# Machine-learning estimates for known or invented materials (not first-principles results)

C6H17Cl3GeO2P2 [P-1] | ML-r²SCAN | heat of formation: -0.48 eV/atom
Bi0.09Ge0.21Te0.7 glass | ML-r2SCAN+rVV10 (remark: a learned potential made the glass) | mass per unit volume: 5.63 g/cm³